Q: What does ML-r²SCAN+rVV10 give for CaO (001) with a Tl (0001) overlayer (remark: this method failed a lab check)?
A: The interfacial cleavage energy is 0.51 J m-2.